Q: What does ML-r²SCAN give for LaIr6Al12 (P6/mmm)?
A: The plasma frequency ωp is 3.30 eV.

Q: What does ML-r²SCAN give for La3Ga9Ge2Pt2 (Im-3)?
A: The plasma frequency ωp is 3.06 eV.

Task: estimate the ML-r²SCAN result for MgIn2Ga4 (P63/mcm).
Answer: plasma frequency ωp 7.64 eV

Task: estimate the ML-r²SCAN result for CaCuAl3 (I4mm).
Answer: plasma frequency ωp 6.03 eV

Task: estimate the ML-r²SCAN result for Ir5Ga2Si (Pbam).
Answer: plasma frequency ωp 2.81 eV

Q: What does ML-r²SCAN give for Ti10CSb6 (P-31m)?
A: The plasma frequency ωp is 2.00 eV.

Q: What does ML-r²SCAN+rVV10, from the Fermi surface give for La4Bi3S (P-6m2)?
A: The mean plasma energy ħω_p is 2.13 eV.

Q: What does ML-r²SCAN give for La6Au2Al (Immm)?
A: The plasma frequency ωp is 1.80 eV.